These calculated values have been blurred a little, so none is exact.

For 1L WSe$_2$ on a Zn (0001) electrode, the approximate r2SCAN+rVV10 unrelaxed work of separation is about 0.87 J/m².
Going by approximate HSE06, the metastable transition level below conduction band (0/-1) for B$_{\mathrm{Be}}$-V$_{\mathrm{O}}$ in wurtzite beryllium monoxide (P6$_3$mc) (remark: B_Be–v_O can rearrange into a lower defect) should be about 2.6 eV.
For the Pt host with S solute at T = 850 K, the segregation energy at the deepest site at the approximate r2SCAN level of theory is -1.69 eV.
Turning to vacancy-mediated gallium diffusion on the silicon sublattice in 3C-carborundum (F$\bar{4}$3m, -2 charge state, unpaired electrons: 3) (remark: The lowest form has the vacancy as far from the guest as the definition allows, so they may repel, and be kept together only by the definition; If the spin changes on the way, to 1 unpaired electrons, the barrier in r2SCAN could be as low as 3.69 eV; If the spin changes on the way, to 1 unpaired electrons, the barrier in HSE06 could be as low as 3.60 eV), the approximate r2SCAN top of the highest hop in which the guest moves amounts to about 3.35 eV.
Approximate r2SCAN puts the free energy of segregation to grain boundaries for the Rh host with Cu solute at T = 400 K at about -0.12 eV.
Note that the approximate r2SCAN binding energy (positive if they attract) (S_P(+1) + Se_P(+1) → S_P–Se_P(+2)) for S on P's site next to Se on P's site in zinc-blende InP (F-43m) is about -0.3 eV.
The value we adopt for the approximate r2SCAN partition energy (inside AlN less inside GaN) of substitutional Si on the Al or Ga site at the AlN/GaN(0001) heterointerface (2.85×10¹⁴ per cm²) is about 0.75 eV.
In the case of vacancy-mediated germanium diffusion on the iridium sublattice in fcc iridium (Fm$\bar{3}$m), the top of the highest hop in which the guest moves from approximate r2SCAN is 0.1 eV.
The predicted electron barrier for the BAs (110)/Eu interface (remark: this method failed a lab check: a barrier's change between two contacts on one III–V crystal; this method failed a lab check: a barrier's change between two nitrides or other such compounds on Si or Ge), using approximate r2SCAN with HSE06 band edges, is about 1.52 eV.
Next is Al for Si in plane 4 (site 1, with 4 Si as neighbours) at a contact of amorphous Ti0.50Si0.50 on Si, sample 14, where approximate r2SCAN (VASP, relaxed) puts the shift of the electron barrier at about 0.5 eV.
